Properties predicted by machine learning for known or invented materials (not simulated directly)

At the ML-r²SCAN level, NiPd6Ga2 [Fmmm] shows a dip reflectance of 51 %.
According to ML-r²SCAN, CuNiGe$_{3}$ [No. 65] has a dip reflectance of 54 %.
At the ML-r²SCAN level, LaCaCZn [No. 129] shows a dip reflectance of 40 %.
According to ML-r²SCAN, Pt$_{3}$AuZn$_{4}$ [No. 123] has a dip reflectance of 46 %.
According to ML-r²SCAN, Pr$_{3}$As$_{3}$Ir$_{2}$OsO$_{3}$ [No. 123] has a dip reflectance of 34 %.
At the ML-r²SCAN level, Sc$_{3}$V$_{4}$CuTe$_{12}$ [No. 8] shows a dip reflectance of 34 %.
At the ML-r²SCAN level, YHfPt2Rh2 [P-3m1] shows a dip reflectance of 49 %.
According to ML-r²SCAN, Zr$_{2}$SiPS$_{2}$ [No. 115] has a dip reflectance of 38 %.
At the ML-r²SCAN level, Ag$_{5}$InSn$_{2}$ [No. 139] shows a dip reflectance of 70 %.
At the ML-r²SCAN level, Sc$_{2}$HfNiCu$_{2}$Si$_{3}$ [No. 38] shows a dip reflectance of 45 %.
According to ML-r²SCAN, GeAl$_{2}$ [No. 62] has a dip reflectance of 76 %.
According to ML-r²SCAN, SrPt$_{2}$GaGe [No. 129] has a dip reflectance of 42 %.
According to ML-r²SCAN, YMgAuO [No. 216] has a dip reflectance of 22 %.
At the ML-r²SCAN level, Y$_{3}$Sc$_{9}$MnAl$_{24}$Sn$_{3}$ [No. 164] shows a dip reflectance of 54 %.
At the ML-r²SCAN level, CrNiIrMg [No. 119] shows a dip reflectance of 55 %.
At the ML-r2SCAN+rVV10 level, Ca$_{2}$NiRu [No. 160] shows a dip reflectance of 45 %.